Machine-learning estimates, not calculations

beta-gallia (space group C2/m), Cu interstitial defect neighboring Ga-site Be; surrogate hybrid DFT (HSE06) (remark: shallow levels aren't counted); transition level below conduction band (+2/+1): 3.7 eV
wurtzite aluminium nitride, N-site Cl neighboring N-site Cl; estimated hybrid DFT (HSE06) (remark: shallow levels aren't counted); transition level below conduction band (+1/0): 0.78 eV
4H-SiC (space group P63mc), As on Si's site next to In on Si's site; ML-estimated hybrid DFT (HSE06) (remark: shallow levels aren't counted); transition level below conduction band (+1/0): 3.12 eV
monoclinic hafnium dioxide (space group P21/c), interstitial O neighboring Hf-site La; ML-estimated hybrid DFT (HSE06) (remark: shallow levels aren't counted); transition level below conduction band (-1/-3): 3 eV
β-trisilicon tetranitride, Li interstitial defect neighboring Si-site P; ML-predicted hybrid DFT (HSE06) (remark: shallow levels aren't counted); transition level below conduction band (+2/0): 2.95 eV
alpha-quartz silicon dioxide (space group P3221), O-site Se neighboring O-site F; ML-estimated hybrid DFT (HSE06) (remark: shallow levels aren't counted); transition level below conduction band (+2/+1): 7.22 eV
diamond-cubic Ge (space group Fd-3m), Bi on Ge's site next to Ta on Ge's site; ML-predicted hybrid DFT (HSE06) (remark: shallow levels aren't counted); transition level below conduction band (+2/0): 0.28 eV
elemental silicon-I, substitutional Se neighboring substitutional Sb; surrogate hybrid DFT (HSE06) (remark: shallow levels aren't counted); transition level below conduction band (+2/+1): 1.12 eV